## Li3AgHg2O3 (C2/m, monoclinic)
ML-HSE06 results
low-frequency dielectric constant: 9.0

## WMoO6 (P3)
ML-r2SCAN+rVV10 results
low-frequency dielectric constant: 36.0

## MgInGaO4 (P4_122, tetragonal)
ML-r2SCAN results
low-frequency dielectric constant: 9.6

## AgCrS2 (R3m, rhombohedral)
ML-r2SCAN and r2SCAN+rVV10 results
low-frequency dielectric constant: 16.4

## Gd6SeO12 (R-3)
ML-PBEsol+U results
low-frequency dielectric constant: 18.1

## Ba2MgBiAs (Cmc2_1, orthorhombic)
ML-r2SCAN and r2SCAN+rVV10 results
low-frequency dielectric constant: 16.2

## CaSnV2O8 (C2/m)
ML-r2SCAN results
low-frequency dielectric constant: 9.4

## CaB12H12 (C2/c, monoclinic)
ML-r2SCAN results
low-frequency dielectric constant: 5.02

## Ca2In2O5 (Cc, monoclinic)
ML-r2SCAN results
low-frequency dielectric constant: 14.6

## LaPuO2Br2 (P4mm, tetragonal)
ML-r2SCAN+rVV10 and HSE06 results
low-frequency dielectric constant: 15.2

## CeCdSbO (I4_1/acd, tetragonal)
ML-r2SCAN+U and PBEsol+U results
low-frequency dielectric constant: 35.2

## CrTaO4 (C2/m, monoclinic)
ML-r2SCAN+U, with HSE06's ε∞ results
low-frequency dielectric constant: 12.1